Output of a DFT surrogate for real and hypothetical materials (not calculations)

crystalline Hf3Nb/a-HfSiO4 / ML-r²SCAN (remark: a learned potential made the glass; this method failed a lab check) / effective workfunction Φ_eff 3.92 eV
AuAl2 (111) contact to ML BiOBr / ML-r²SCAN+rVV10 / W_ad (unrelaxed) 0.33 J m⁻²
HgRhSr4 (space group P4/mmm) / ML-r²SCAN / formation enthalpy -0.29 eV/atom
CoAsS (010)/cubic C (100) / ML-r²SCAN+rVV10 with HSE06 band edges / valence band offset (film relative to the substrate) 0.05 eV
Pm4CaO8 (space group C2/c) / ML-r²SCAN / average electron effective mass 1.44 mₑ
Ru2Si (100) on a cubic ZnS (110) substrate / ML-r²SCAN+rVV10 with HSE06 band edges (remark: this method failed a lab check) / Schottky barrier Φ_n 1.50 eV
Cr (space group Im-3m), dilute Ag solute / ML-r²SCAN / solution energy relative to the elemental solute 1.91 eV
Pd3Fr2Se4 (space group Fmmm) / ML-HSEsol / electronic dielectric constant 6.33